Surrogate-model predictions

compound	method	remark	work of separation [J/m²]
body-centered cubic Na(110) grown on trigonal B2O3(01-11)	estimated r²SCAN+rVV10	this method failed a lab check: work of separation	0.55
tetragonal Ti4O5(100) grown on tetragonal TaMoN(001)	estimated r²SCAN+rVV10	-	2.13
I-42d CuAlS2(110) on F-43m CdSe(100)	estimated r²SCAN+rVV10	-	0.67
α-SrTa2O6(100) grown on monoclinic ZrSe3(101)	estimated r²SCAN+rVV10	-	0.41
Fe(110)/andalusite-structured Al2SiO5(101) interface	estimated r²SCAN+rVV10	this method failed a lab check: a work of adhesion's change between two substrates	1.22
Sb(0001)/molybdenum disilicide-structured WSi2(001) interface	estimated r²SCAN+rVV10	this method has passed no lab check, and failed one on pairs that react	1.11
cubic NdB6(111) grown on trigonal Se(10-10)	estimated r²SCAN+rVV10	this method failed a lab check: work of separation	0.99
monoclinic Nb6C5(11-1) grown on tetragonal AlInAs2(100) [zincblende (110)]	estimated r²SCAN+rVV10	this method failed a lab check: work of separation	1.99